Predictions of a model fitted to DFT.

* Sc4ZnCuNi2 [I4/mmm]: ML-r²SCAN interband contribution to ε_2 at 3 eV 10.9
* Sr2LaAu2Sn2 [R-3m]: ML-r²SCAN density of states at the Fermi level 0.491 per eV per atom
* C13H14Ga3TeO3 [P21]: ML-r²SCAN+SOC r2SCAN gap with SOC 2.38 eV
* TaCoIrZn [#216]: ML-r²SCAN elastic anisotropy index Aᵁ 1.55